Estimates for ideal, clean interfaces

With surrogate r2SCAN+rVV10, we obtain for WTe2(001)/Zr2Se(010) a work per unit area to separate the interface into two free surfaces of 1.4 J m-2.